Surrogate-model predictions:

AlFeHg2Se2S2 [Cm], temperature: 300 by ML-r²SCAN → r2SCAN-BTE orientationally averaged lattice thermal conductivity at 300 K in the isotopically pure limit 0.75 W m-1 K-1
Rb4Cd2PbSn [No. 38] by ML-r²SCAN → r2SCAN-BTE orientationally averaged lattice thermal conductivity at 300 K in the isotopically pure limit 0.42 W m-1 K-1